1. amorphous SiO2/HfO2 stack with a layer of aluminum oxide at a cation areal density of 10.9×10¹⁴ cm⁻²: ML-r²SCAN (remark: a learned potential made the glass; this method failed a lab check; the HfO2 is largely crystalline) threshold voltage shift 0.200 V
2. amorphous SiO2/HfO2 with an oxide layer of 75% Y and 25% Ce: ML-r²SCAN (remark: a learned potential made the glass; this method failed a lab check; the HfO2 is largely crystalline) threshold voltage shift -0.442 V
3. amorphous SiO2/HfO2 with an oxide layer of Ce: ML-r²SCAN (remark: a learned potential made the glass; this method failed a lab check; the HfO2 is largely crystalline) threshold voltage shift -0.486 V
4. amorphous SiO2/HfO2 stack with an oxide layer whose cations are 75% lutetium and 25% magnesium: ML-r²SCAN (remark: a learned potential made the glass; this method failed a lab check; the HfO2 is largely crystalline) threshold voltage shift -0.264 V
5. a-SiO2/terbium oxide/a-HfO2 heterostructure: ML-r²SCAN (remark: a learned potential made the glass; this method failed a lab check; the HfO2 is largely crystalline) threshold voltage shift -0.410 V
6. amorphous SiO2–HfO2 dielectric stack whose Th–V–O interlayer contains 10.9×10¹⁴ cations per square centimetre (50% Th and 50% V): ML-r²SCAN (remark: a learned potential made the glass; this method failed a lab check; the HfO2 is largely crystalline) threshold voltage shift -0.266 V
7. amorphous SiO2/HfO2 stack with an oxide layer whose cations are 75% barium and 25% terbium: ML-r²SCAN (remark: a learned potential made the glass; this method failed a lab check; the HfO2 is largely crystalline) threshold voltage shift -1.164 V
8. amorphous SiO2/HfO2 stack with an oxide layer whose cations are 50% bismuth and 50% germanium: ML-r²SCAN (remark: a learned potential made the glass; this method failed a lab check; the HfO2 is largely crystalline) threshold voltage shift -0.489 V
9. amorphous SiO2/HfO2 stack with an oxide layer whose cations are 50% beryllium and 50% thallium: ML-r²SCAN (remark: a learned potential made the glass; this method failed a lab check; the HfO2 is largely crystalline) threshold voltage shift -0.720 V
10. amorphous SiO2/HfO2 stack with an oxide layer whose cations are 75% strontium and 25% scandium: ML-r²SCAN (remark: a learned potential made the glass; this method failed a lab check; the HfO2 is largely crystalline) threshold voltage shift -0.958 V
11. amorphous SiO2/HfO2 stack with an oxide layer whose cations are 75% carbon and 25% ytterbium: ML-r²SCAN (remark: a learned potential made the glass; this method failed a lab check; the HfO2 is largely crystalline) threshold voltage shift -0.409 V
12. amorphous SiO2/HfO2 stack with an oxide layer whose cations are 75% indium and 25% neodymium: ML-r²SCAN (remark: a learned potential made the glass; this method failed a lab check; the HfO2 is largely crystalline) threshold voltage shift -0.275 V
13. amorphous SiO2/HfO2 stack with a layer of strontium oxide at a cation areal density of 3.6×10¹⁴ cm⁻²: ML-r²SCAN (remark: a learned potential made the glass; this method failed a lab check; the HfO2 is largely crystalline) threshold voltage shift -1.148 V
14. amorphous SiO2/HfO2 stack with an oxide layer whose cations are 50% strontium and 50% zirconium: ML-r²SCAN (remark: a learned potential made the glass; this method failed a lab check; the HfO2 is largely crystalline) threshold voltage shift -0.695 V
15. amorphous SiO2/HfO2 with an oxide layer of 75% Be and 25% B: ML-r²SCAN (remark: a learned potential made the glass; this method failed a lab check; the HfO2 is largely crystalline) threshold voltage shift 0.077 V
16. amorphous SiO2–HfO2 dielectric stack whose Be–Yb–O interlayer contains 3.6×10¹⁴ cations per square centimetre (50% Be and 50% Yb): ML-r²SCAN (remark: a learned potential made the glass; this method failed a lab check; the HfO2 is largely crystalline) threshold voltage shift -0.139 V
17. amorphous SiO2/HfO2 stack with an oxide layer whose cations are 50% barium and 50% cesium: ML-r²SCAN (remark: a learned potential made the glass; this method failed a lab check; the HfO2 is largely crystalline) threshold voltage shift -1.845 V
18. amorphous SiO2/HfO2 with an oxide layer of 75% Tm and 25% In: ML-r²SCAN (remark: a learned potential made the glass; this method failed a lab check; the HfO2 is largely crystalline) threshold voltage shift -0.201 V
19. amorphous SiO2/HfO2 stack with an oxide layer whose cations are 50% tin and 50% ytterbium: ML-r²SCAN (remark: a learned potential made the glass; this method failed a lab check; the HfO2 is largely crystalline) threshold voltage shift -0.111 V
20. amorphous SiO2/HfO2 stack with an oxide layer whose cations are 50% samarium and 50% yttrium: ML-r²SCAN (remark: a learned potential made the glass; this method failed a lab check; the HfO2 is largely crystalline) threshold voltage shift -0.453 V
21. amorphous SiO2/HfO2 stack with an oxide layer whose cations are 50% molybdenum and 50% promethium: ML-r²SCAN (remark: a learned potential made the glass; this method failed a lab check; the HfO2 is largely crystalline) threshold voltage shift -0.354 V
22. amorphous SiO2/HfO2 with an oxide layer of 50% Tc and 50% Sn: ML-r²SCAN (remark: a learned potential made the glass; this method failed a lab check; the HfO2 is largely crystalline) threshold voltage shift -0.101 V
23. amorphous SiO2/HfO2 stack with an oxide layer whose cations are 75% phosphorus and 25% scandium: ML-r²SCAN (remark: a learned potential made the glass; this method failed a lab check; the HfO2 is largely crystalline) threshold voltage shift -0.395 V
24. amorphous SiO2/HfO2 stack with an oxide layer whose cations are 75% boron and 25% uranium: ML-r²SCAN (remark: a learned potential made the glass; this method failed a lab check; the HfO2 is largely crystalline) threshold voltage shift -0.265 V
25. amorphous SiO2/HfO2 with an oxide layer of 50% Ce and 50% Nd: ML-r²SCAN (remark: a learned potential made the glass; this method failed a lab check; the HfO2 is largely crystalline) threshold voltage shift -0.512 V
26. amorphous SiO2/HfO2 stack with an oxide layer whose cations are 50% bismuth and 50% technetium: ML-r²SCAN (remark: a learned potential made the glass; this method failed a lab check; the HfO2 is largely crystalline) threshold voltage shift -0.451 V
27. amorphous SiO2/HfO2 stack with an oxide layer whose cations are 75% promethium and 25% boron: ML-r²SCAN (remark: a learned potential made the glass; this method failed a lab check; the HfO2 is largely crystalline) threshold voltage shift -0.450 V
28. amorphous SiO2/HfO2 stack with an oxide layer whose cations are 75% zirconium and 25% tungsten: ML-r²SCAN (remark: a learned potential made the glass; this method failed a lab check; the HfO2 is largely crystalline) threshold voltage shift -0.124 V
29. amorphous SiO2/HfO2 stack with an oxide layer whose cations are 50% actinium and 50% promethium: ML-r²SCAN (remark: a learned potential made the glass; this method failed a lab check; the HfO2 is largely crystalline) threshold voltage shift -0.585 V
30. amorphous SiO2/HfO2 stack with an oxide layer whose cations are 75% vanadium and 25% rubidium: ML-r²SCAN (remark: a learned potential made the glass; this method failed a lab check; the HfO2 is largely crystalline) threshold voltage shift -0.885 V
31. amorphous SiO2/HfO2 stack with an oxide layer whose cations are 75% gadolinium and 25% lithium: ML-r²SCAN (remark: a learned potential made the glass; this method failed a lab check; the HfO2 is largely crystalline) threshold voltage shift -0.616 V
32. amorphous SiO2/HfO2 with an oxide layer of 50% U and 50% Sr: ML-r²SCAN (remark: a learned potential made the glass; this method failed a lab check; the HfO2 is largely crystalline) threshold voltage shift -0.496 V